Approximate values from a learned model (not simulated directly)

When a cubic BP (110)/hexagonal MgTe (112̄0) stack is calculated with ML-r²SCAN+rVV10 with HSE06 band edges, the ΔEv (BP relative to MgTe) is 0.8 eV.

When R-3c AlF3(01-12) on F-43m InP(110) is calculated with ML-r²SCAN+rVV10 with HSE06 band edges, the ΔEv (AlF₃ relative to InP) is -6.6 eV.

When a monoclinic Al₂O₃ (100)/cubic SrTe (100) stack is calculated with ML-r²SCAN+rVV10 with HSE06 band edges, the ΔEv (Al₂O₃ relative to SrTe) is -3.5 eV.

We ran ML-r²SCAN+rVV10 with HSE06 band edges on a tetragonal PtS (112)/orthorhombic Ag₂BaSnS₄ (001) stack and found that its ΔEv (PtS relative to Ag₂BaSnS₄) is -0.3 eV.